1. film of Mo (110) on NiSi2 (111): ML-r2SCAN+rVV10 (remark: this method failed a lab check) work of separation 3.90 J/m²
2. film of Ni (111) on C49-type TiSi2 (001): ML-r2SCAN+rVV10 (remark: this method failed a lab check) work of separation 4.33 J/m²
3. Al(111) on LaPO4(001) (monazite structure): ML-r2SCAN+rVV10 (remark: this method failed a lab check) work of separation 0.64 J/m²
4. film of Cr (110) on ZrN (110): ML-r2SCAN+rVV10 (remark: this method failed a lab check) work of separation 3.64 J/m²
5. Sn(100) on YVO4(100) (zircon structure): ML-r2SCAN+rVV10 (remark: this method failed a lab check) work of separation 0.45 J/m²
6. film of Pt (001) on TiC (001): ML-r2SCAN+rVV10 (remark: this method failed a lab check) work of separation 3.59 J/m²
7. film of TiAl (101) on Mo-terminated Mo2B (001): ML-r2SCAN+rVV10 (remark: this method failed a lab check) work of separation 4.54 J/m²
8. film of Be (0001) on V-terminated V3Si (111): ML-r2SCAN+rVV10 (remark: this method failed a lab check) work of separation 3.61 J/m²
9. film of Ir (001) on LiCl (001): ML-r2SCAN+rVV10 (remark: this method failed a lab check) work of separation 0.58 J/m²
10. film of Ag (001) on Ti-terminated Ti2SC (0001): ML-r2SCAN+rVV10 (remark: this method failed a lab check) work of separation 3.20 J/m²
11. Ba(110) on Na2O(111) (antifluorite structure): ML-r2SCAN+rVV10 (remark: this method failed a lab check) work of separation 0.41 J/m²
12. Mo(110) on Pb-ended PbTiO3(100) (tetragonal perovskite structure): ML-r2SCAN+rVV10 (remark: this method failed a lab check) work of separation 1.28 J/m²
13. Ir(001) on ZnTiO3(0001) (ilmenite structure): ML-r2SCAN+rVV10 (remark: this method failed a lab check) work of separation 1.34 J/m²
14. Pd(111) on V-ended V3Si(001) (A15 structure): ML-r2SCAN+rVV10 (remark: this method failed a lab check) work of separation 4.81 J/m²
15. film of CuZn (110) on KCl (110): ML-r2SCAN+rVV10 (remark: this method failed a lab check) work of separation 0.35 J/m²
16. film of NiAl (110) on rutile-type GeO2 (100): ML-r2SCAN+rVV10 (remark: this method failed a lab check) work of separation 1.27 J/m²
17. film of Sc (0001) on LiTaO3 (10−10): ML-r2SCAN+rVV10 (remark: this method failed a lab check) work of separation 2.51 J/m²
18. Zn(0001) on CeO2(110) (fluorite structure): ML-r2SCAN+rVV10 (remark: this method failed a lab check) work of separation 1.20 J/m²
19. Sn(100) on KCl(110) (rock salt structure): ML-r2SCAN+rVV10 (remark: this method failed a lab check) work of separation 0.26 J/m²
20. film of Ta (110) on LiNbO3 (11−20): ML-r2SCAN+rVV10 (remark: this method failed a lab check) work of separation 2.73 J/m²
21. film of Rh (111) on Ta-terminated Ta2N (10−11): ML-r2SCAN+rVV10 (remark: this method failed a lab check) work of separation 5.71 J/m²
22. film of Al (111) on B2O3 (01−11): ML-r2SCAN+rVV10 (remark: this method failed a lab check) work of separation 0.21 J/m²
23. film of Co (0001) on C54-type TiSi2 (111): ML-r2SCAN+rVV10 (remark: this method failed a lab check) work of separation 3.62 J/m²
24. Sr(111) on HfC(110) (rock salt structure): ML-r2SCAN+rVV10 (remark: this method failed a lab check) work of separation 2.71 J/m²